Surrogate-model predictions

1. alpha-Al2O3 (R-3c), interstitial Mn atom directly beside Mg occupying one Al site: surrogate HSE06 (remark: shallow levels aren't counted) 0/-1 charge-state transition energy above the VBM 5.89 eV
2. alpha-quartz GeO2 (P3121), Sn on Ge's site next to interstitial vanadium (V, which isn't a vacancy): ML-HSE06 binding energy (positive if they attract) (Sn_Ge(0) + vanadium_i(-1) → Sn_Ge–vanadium_i(-1)) 1 eV
3. sinoite (Si2N2O), extra, interstitial Li atom beside interstitial Cl: surrogate HSE06 (remark: shallow levels aren't counted) thermodynamic 0/-2 level above the valence band 5.5 eV
4. YF3, Sn in interstitial configuration in charge state +4, orthorhombic: ML-estimated r2SCAN migration barrier 2.12 eV
5. hafnon, HfSiO4, Ge_Si-Mo_Hf complex: estimated HSE06 binding energy (Fermi level at the valence band's top) -0.15 eV
6. α-quartz SiO2, Sn on Si's site next to a vacancy of O: ML-HSE06 pair binding energy (Sn_Si(-1) + v_O(0) → Sn_Si–v_O(-1)) 1.89 eV
7. wurtzite GaN (P63mc), substitutional Ba on the Ga site immediately neighbouring interstitial Be: surrogate HSE06 binding energy for Ba_Ga(0) + Be_i(+2) → Ba_Ga–Be_i(+2) 0.82 eV
8. Hf0.5Zr0.5O2 in hafnia's polar orthorhombic form, with Hf and Zr in alternate (001) planes, B atom occupying a Hf site paired with a Na_Hf substitution: surrogate HSE06 (remark: shallow levels aren't counted) thermodynamic 0/-1 level above the valence band 1.12 eV
9. 4H-SiC, interstitial Be next to interstitial Cl: surrogate HSE06 complex binding energy for total charge +3 -0.33 eV
10. diamond-cubic Ge, Zn substituting for Ge next to a V_Ge vacancy: surrogate HSE06 binding energy for all-neutral constituents 1.34 eV
11. diamond (C), single Al atom replacing C as a nearest neighbour of the Co interstitial: ML-estimated HSE06 binding energy associated with Al_C(0) + Co_i(+1) → Al_C–Co_i(+1) 1.07 eV
12. Si-I, Mg_Si-Si_i pair: estimated HSE06 (remark: shallow levels aren't counted) thermodynamic charge transition level (+1/0) from the valence band 0.55 eV